an ML model of a dielectric-dependent hybrid with spin–orbit coupling predicts that β-Al0.75Ga1.25O3/β-Al0.75In0.25GaO3 on β-Al0.25Ga1.75O3(−201) (remark: this method failed a lab check) has a valence band offset (first layer relative to the second layer) of -0.18 eV.
an ML model of a dielectric-dependent hybrid with spin–orbit coupling predicts that Na0.5K0.5SbO3/PbTiO3, (001) orientation, at the in-plane lattice constant of SrTiO3 (remark: this method failed a lab check) has a valence band offset (first layer relative to the second layer) of -1.84 eV.
an ML model of a dielectric-dependent hybrid with spin–orbit coupling gives KTaO3/SrGe0.75Ti0.25O3, (001) orientation, at the in-plane lattice constant of PbSnO3 (remark: this method failed a lab check) a valence band offset (first layer relative to the second layer) of -0.29 eV.
an ML model of a dielectric-dependent hybrid with spin–orbit coupling predicts that SrSnO3/KNb0.5Ta0.5O3, (001) orientation, at the in-plane lattice constant of KTaO3 (remark: this method failed a lab check) has a valence band offset (first layer relative to the second layer) of -0.56 eV.
an ML model of a dielectric-dependent hybrid with spin–orbit coupling predicts that LaGaO3/Bi0.5Y0.5GaO3, (001) orientation, at the in-plane lattice constant of SrSnO3 (remark: this method failed a lab check) has a valence band offset (first layer relative to the second layer) of -0.80 eV.
an ML model of a dielectric-dependent hybrid with spin–orbit coupling predicts that β-Ga1.75In0.25O3/β-Al0.25In0.5Ga1.25O3, (001) orientation, at the in-plane lattice constant of β-Al0.5In0.5GaO3 (remark: this method failed a lab check) has a valence band offset (first layer relative to the second layer) of -0.12 eV.
an ML model of a dielectric-dependent hybrid with spin–orbit coupling predicts that BaZrO3/BiY0.5In0.5O3, (001) orientation, at the in-plane lattice constant of LaYO3 (remark: this method failed a lab check) has a valence band offset (first layer relative to the second layer) of -0.95 eV.
an ML model of a dielectric-dependent hybrid with spin–orbit coupling gives β-Ga1.25Al0.75O3/β-Ga0.75Al1.25O3, (010) orientation, at the in-plane lattice constant of β-Al0.25Ga1.75O3 (remark: this method failed a lab check) a valence band offset (first layer relative to the second layer) of 0.09 eV.
an ML model of a dielectric-dependent hybrid with spin–orbit coupling gives LaGaO3/BiGaO3 on SrTiO3(001) (remark: this method failed a lab check) a valence band offset (first layer relative to the second layer) of -1.07 eV.
an ML model of a dielectric-dependent hybrid with spin–orbit coupling predicts that β-AlGaO3/β-Al0.25In0.5Ga1.25O3, (001) orientation, at the in-plane lattice constant of β-AlGaO3 (remark: this method failed a lab check) has a valence band offset (first layer relative to the second layer) of -0.41 eV.
an ML model of a dielectric-dependent hybrid with spin–orbit coupling gives PbHf0.25Sn0.75O3/KTa0.5Nb0.5O3 on SrSnO3(001) (remark: this method failed a lab check) a valence band offset (first layer relative to the second layer) of 0.54 eV.
an ML model of a dielectric-dependent hybrid with spin–orbit coupling gives K0.5Na0.5Ta0.25Nb0.75O3/K0.5Ag0.5Ta0.25Sb0.75O3, (001) orientation, at the in-plane lattice constant of NaTaO3 (remark: this method failed a lab check) a valence band offset (first layer relative to the second layer) of -0.27 eV.
an ML model of a dielectric-dependent hybrid with spin–orbit coupling predicts that LaIn0.5Sc0.5O3/LaScO3, (001) orientation, at the in-plane lattice constant of BaHf0.25Ti0.75O3 (remark: this method failed a lab check) has a valence band offset (first layer relative to the second layer) of -0.02 eV.
an ML model of a dielectric-dependent hybrid with spin–orbit coupling gives SrTiO3/SrGeO3, (001) orientation, at the in-plane lattice constant of Sr0.5Ca0.5HfO3 (remark: this method failed a lab check) a valence band offset (first layer relative to the second layer) of 0.09 eV.
an ML model of a dielectric-dependent hybrid with spin–orbit coupling gives LaGaO3/PbSnO3, (001) orientation, at the in-plane lattice constant of YScO3 (remark: this method failed a lab check) a valence band offset (first layer relative to the second layer) of -0.61 eV.
an ML model of a dielectric-dependent hybrid with spin–orbit coupling predicts that BaTi0.25Hf0.75O3/SrSn0.75Hf0.25O3, (001) orientation, at the in-plane lattice constant of KTaO3 (remark: this method failed a lab check) has a valence band offset (first layer relative to the second layer) of 0.46 eV.
an ML model of a dielectric-dependent hybrid with spin–orbit coupling gives β-Al0.25In0.25Ga1.5O3/β-Ga1.25Al0.75O3, (010) orientation, at the in-plane lattice constant of β-In0.25Ga1.75O3 (remark: this method failed a lab check) a valence band offset (first layer relative to the second layer) of -0.03 eV.
an ML model of a dielectric-dependent hybrid with spin–orbit coupling predicts that Pb0.5Sr0.5HfO3/La0.5Y0.5Sc0.5In0.5O3, (001) orientation, at the in-plane lattice constant of LaAl0.5In0.5O3 (remark: this method failed a lab check) has a valence band offset (first layer relative to the second layer) of 0.82 eV.
an ML model of a dielectric-dependent hybrid with spin–orbit coupling gives AgNbO3/CaZr0.5Ge0.5O3 on Ca0.5Pb0.5Zr0.5Ge0.5O3(001) (remark: this method failed a lab check) a valence band offset (first layer relative to the second layer) of 1.30 eV.
an ML model of a dielectric-dependent hybrid with spin–orbit coupling gives SrZrO3/YGaO3, (001) orientation, at the in-plane lattice constant of CaTiO3 (remark: this method failed a lab check) a valence band offset (first layer relative to the second layer) of -0.19 eV.
an ML model of a dielectric-dependent hybrid with spin–orbit coupling predicts that β-Al1.25In0.25Ga0.5O3/β-Ga1.5Al0.5O3, (010) orientation, at the in-plane lattice constant of β-Al1.25In0.25Ga0.5O3 (remark: this method failed a lab check) has a valence band offset (first layer relative to the second layer) of -0.21 eV.
an ML model of a dielectric-dependent hybrid with spin–orbit coupling predicts that β-Al1.25In0.5Ga0.25O3/β-Al0.75In0.25GaO3 on β-Al1.5In0.25Ga0.25O3(−201) (remark: this method failed a lab check) has a valence band offset (first layer relative to the second layer) of 0.07 eV.
an ML model of a dielectric-dependent hybrid with spin–orbit coupling gives BaSnO3/SrZr0.75Hf0.25O3 on KNbO3(001) (remark: this method failed a lab check) a valence band offset (first layer relative to the second layer) of -0.17 eV.
an ML model of a dielectric-dependent hybrid with spin–orbit coupling gives CaHf0.75Zr0.25O3/LaIn0.5Al0.5O3, (001) orientation, at the in-plane lattice constant of GdScO3 (remark: this method failed a lab check) a valence band offset (first layer relative to the second layer) of -0.31 eV.
an ML model of a dielectric-dependent hybrid with spin–orbit coupling gives β-Ga1.5In0.5O3/β-In0.5Al1.5O3, (010) orientation, at the in-plane lattice constant of β-Ga2O3 (remark: this method failed a lab check) a valence band offset (first layer relative to the second layer) of 0.26 eV.
an ML model of a dielectric-dependent hybrid with spin–orbit coupling predicts that β-Ga1.5In0.5O3/β-AlGa0.5In0.5O3, (001) orientation, at the in-plane lattice constant of β-Al0.75In0.25GaO3 (remark: this method failed a lab check) has a valence band offset (first layer relative to the second layer) of 0.12 eV.
an ML model of a dielectric-dependent hybrid with spin–orbit coupling predicts that Ag0.5K0.5TaO3/La0.5Y0.5Al0.25Sc0.75O3, (001) orientation, at the in-plane lattice constant of SrTiO3 (remark: this method failed a lab check) has a valence band offset (first layer relative to the second layer) of 0.31 eV.
an ML model of a dielectric-dependent hybrid with spin–orbit coupling predicts that β-In0.5Al0.5GaO3/β-Al0.5In0.25Ga1.25O3, (−201) orientation, at the in-plane lattice constant of β-Al1.25In0.25Ga0.5O3 (remark: this method failed a lab check) has a valence band offset (first layer relative to the second layer) of 0.26 eV.
an ML model of a dielectric-dependent hybrid with spin–orbit coupling predicts that β-Ga1.5Al0.5O3/β-Al1.25In0.5Ga0.25O3, (001) orientation, at the in-plane lattice constant of β-Ga2O3 (remark: this method failed a lab check) has a valence band offset (first layer relative to the second layer) of 0.12 eV.
an ML model of a dielectric-dependent hybrid with spin–orbit coupling gives LaInO3/Na0.5K0.5TaO3, (001) orientation, at the in-plane lattice constant of PrScO3 (remark: this method failed a lab check) a valence band offset (first layer relative to the second layer) of 0.20 eV.
an ML model of a dielectric-dependent hybrid with spin–orbit coupling predicts that PbHfO3/SrSnO3, (001) orientation, at the in-plane lattice constant of GdScO3 (remark: this method failed a lab check) has a valence band offset (first layer relative to the second layer) of 1.54 eV.
an ML model of a dielectric-dependent hybrid with spin–orbit coupling predicts that β-Al0.5In0.25Ga1.25O3/β-AlGaO3 on β-Lu1.5Sc0.5O3(−201) (remark: this method failed a lab check) has a valence band offset (first layer relative to the second layer) of 0.24 eV.